{"compound": "MgPdPt2O6", "space_group": "Cmmm, orthorhombic", "method": "ML-r²SCAN", "rate of change of the band gap with pressure [meV/GPa]": 17}
{"compound": "LiGeF3", "space_group": "R-3, rhombohedral", "method": "ML-HSE", "predicted E_g (with SOC) [eV]": 5.28}
{"compound": "Sr2Zn6Bi5Au4", "space_group": "P-6, hexagonal", "method": "ML-r2SCAN+rVV10", "interband part of Im ε(ω) at a photon energy of 1 eV": 30.9}
{"compound": "Sc3Ru3SiSb2", "space_group": "P-62m, hexagonal", "method": "ML-r²SCAN", "ρλ product along the best axis [×10⁻¹⁶ Ω m²]": 8.4}
{"compound": "VPd2Bi", "space_group": "P4/mmm, tetragonal", "method": "ML-r²SCAN", "intensity reflection coefficient at 650 nm [%]": 57.4}
{"compound": "EuAmAsP", "space_group": "P63mc, hexagonal", "method": "ML-r²SCAN", "intensity reflection coefficient at 550 nm [%]": 30.4}
{"compound": "Sr2GaSbN4", "space_group": "Pmn21", "method": "ML-r²SCAN", "effective electron mass in the c direction [m0]": 0.273}
{"compound": "NiSi(001) deposited on BAs(110)", "method": "ML-r2SCAN+rVV10 with HSE06 band edges", "remark": "this method failed a lab check", "p-type barrier height [eV]": 0.31}
{"compound": "Ga6(BO3)5F3", "space_group": "P63/m, hexagonal", "system": "at 300 K", "method": "ML-r²SCAN", "anharmonic phonon linewidth as a percentage of phonon frequency (weighted by heat capacity)": 1.55}
{"compound": "La2C5Si", "space_group": "Imm2, orthorhombic", "method": "ML-r²SCAN", "solar absorptivity of the opaque material [%]": 49.6}
{"compound": "Ca6Au5As", "space_group": "Immm, orthorhombic", "method": "ML-r²SCAN", "interband part of Im ε(ω) at a photon energy of 1.25 eV": 16.8}
{"compound": "ScMoF4", "space_group": "P-1, triclinic", "method": "ML-r2SCAN+U shifted to the HSE06 gap", "direct optical absorption onset E_onset at 10 μm⁻¹ [eV]": 3.51}
{"compound": "SPtSe", "space_group": "P21, monoclinic", "method": "ML-r²SCAN", "longitudinal speed of sound [km/s]": 3.06}
{"compound": "amorphous Mo61F23B16 (density 2.213 g/cm³)", "method": "ML-r2SCAN with HSE06's shift", "remark": "a learned potential made the glass; this method failed a lab check", "refractive index (633 nm)": 2.618}
{"compound": "Ac3B3MoW2O18", "space_group": "C2/c, monoclinic", "method": "ML-r2SCAN + spin-orbit coupling", "SOC-induced spin-splitting parameter α (conduction band) [eV Å]": 0.0000}
{"compound": "K7ZrGa8Br33", "space_group": "P-1, triclinic", "method": "ML-r2SCAN+rVV10", "shear sound velocity [km/s]": 1.27}